Learned estimates of DFT results for materials that may not exist.

Compound, Theory, Remark, Hole barrier from the first layer into the second [eV]
"InSb/Zn0.1875Cd0.0625Mg0.75Te heterojunction, strained to MgTe (001)", ML-HSE06 + spin-orbit coupling, this method failed a lab check, 1.30
In0.6875Al0.125Ga0.1875As/Al0.875Ga0.125As on GaAs(001), ML-HSE06 + spin-orbit coupling, this method failed a lab check, 0.65
"In0.625Al0.0625Ga0.3125P/GaAs0.6875P0.3125 heterojunction, strained to Si0.25Ge0.75 (001)", ML-HSE06 + spin-orbit coupling, this method failed a lab check, -0.30
"Ga0.4375Al0.5625As0.9375P0.0625/In0.8125Ga0.1875As0.6875P0.3125 heterojunction, strained to InP (001)", ML-HSE06 + spin-orbit coupling, this method failed a lab check, -0.06
"Si0.5Ge0.5/Si0.40625Ge0.59375 heterojunction, strained to Si0.5Ge0.5 (001)", ML-HSE06 + spin-orbit coupling, this method failed a lab check, -0.09
"Si0.09375Ge0.90625/Si0.28125Ge0.59375Sn0.125 heterojunction, strained to GaAs (110)", ML-HSE06 + spin-orbit coupling, this method failed a lab check, -0.07
"Zn0.0625Cd0.9375S0.0625Te0.9375/Al0.25Ga0.75As0.0625Sb0.9375 heterojunction, strained to CdTe (001)", ML-HSE06 + spin-orbit coupling, this method failed a lab check, -0.76
"Al0.5Ga0.5As/Si0.28125Ge0.71875 heterojunction, strained to Si (001)", ML-HSE06 + spin-orbit coupling, this method failed a lab check, -0.59
Hg0.125Cd0.875S/InP on GaSb(001), ML-HSE06 + spin-orbit coupling, this method failed a lab check, -0.73
In0.375Al0.625P/InAs0.125P0.875 on In0.3125Ga0.6875As(001), ML-HSE06 + spin-orbit coupling, this method failed a lab check, -0.34
"AlAs0.6875P0.3125/Ge0.9375Sn0.0625 heterojunction, strained to InP (001)", ML-HSE06 + spin-orbit coupling, this method failed a lab check, -1.18
"Zn0.875Mg0.125Se0.9375Te0.0625/Hg0.3125Zn0.6875S heterojunction, strained to Zn0.3125Cd0.6875S (001)", ML-HSE06 + spin-orbit coupling, this method failed a lab check, 0.30